Surrogate-model predictions

Ni3Se2(01-12) with a Sb2Te(0001) overlayer was studied in ML-predicted r2SCAN+rVV10, where its work of separation equals 0.33 J m-2.